| Formula | Space group | System | Theory | Remark | Result |
|---|---|---|---|---|---|
| V₃Ir | R3̄c | - | ML-r²SCAN | - | rigidity modulus 123 GPa |
| Li (110) deposited on andalusite-structured Al₂SiO₅ (101) | - | - | ML-r2SCAN+rVV10 with HSE06 band edges | - | Ec − EF at the interface 1.60 eV |
| ScTiAl₆ | P4/mmm | - | ML-r²SCAN | - | E_form -0.43 eV atom⁻¹ |
| K₆Mo₂O₉ | P3̄m1 | V_{K} center | ML-r2SCAN with HSE06 band edges | further charges may be stable | donor level (0/+) above Ev 0.73 eV |
| Nb₃Ir contact on β-Ga₂O₃ (100) | - | - | ML-r2SCAN with HSE06 band edges | this method failed a lab check | Ec − EF at the interface 0.27 eV |
| Cu₁₇Mg₂ | R3̄m | - | ML-r²SCAN | - | rigidity modulus 47.9 GPa |
| LaCuO₂ (112̄0) [R3̄m] on top of Cs₂SnCl₆ (111) [Fm3̄m] | - | - | ML-r2SCAN+rVV10 with HSE06 band edges | - | VBO (LaCuO₂ relative to Cs₂SnCl₆) 2.76 eV |
| AcThSb | P63mc | - | ML-r2SCAN+rVV10 | - | rigidity modulus 28.1 GPa |
| CaGeTiO₅ | C2/c | V_{Ti} center, under the most favorable growth conditions for the defect | ML-r2SCAN with HSE06 band edges | further charges may be stable | defect formation energy with EF halfway between the VBM and CBM 5.27 eV |
| interface between largely disordered Au₃Zr and a-HfO₂ | - | - | ML-r²SCAN | a learned potential made the glass | work of separation W_sep without relaxation 2.65 J/m^2 |
| SrTi₂Zn₂ | I4/mmm | - | ML-r²SCAN | - | E_form -0.06 eV atom⁻¹ |
| interface of β-Al₀.₂₅In₀.₂₅Ga₁.₅O₃ with β-AlGaO₃, coherently strained to (010)-oriented β-AlGaO₃ | - | - | an ML model of a dielectric-dependent hybrid + spin-orbit coupling | this method failed a lab check | VBO (β-Al₀.₂₅In₀.₂₅Ga₁.₅O₃ relative to β-AlGaO₃) 0.08 eV |
| interface of InGaP (56.25% In) with GaAsSb (18.75% Sb), coherently strained to (001)-oriented GaSb | - | - | ML-HSE06 + spin-orbit coupling | this method failed a lab check | CBO (GaAs₀.₈₁₂₅Sb₀.₁₈₇₅ relative to In₀.₅₆₂₅Ga₀.₄₃₇₅P) -0.25 eV |
| LaCrO₃ (110) [Pnma] on top of LiI (100) [Fm3̄m] | - | - | ML-r2SCAN+rVV10 with HSE06 band edges | - | VBO (LaCrO₃ relative to LiI) -0.57 eV |
| amorphous HfO2-SiO2-CaO (32 mol% SiO2 and 8 mol% CaO, balance HfO2) | - | - | ML-r2SCAN with HSE06's shift | a learned potential made the glass; this method failed a lab check | estimated Tauc gap 5.82 eV |
| Ca₂LaRuO₆ | P6₃/mmc | - | ML-r2SCAN and HSE06 | - | static k value 24.3 |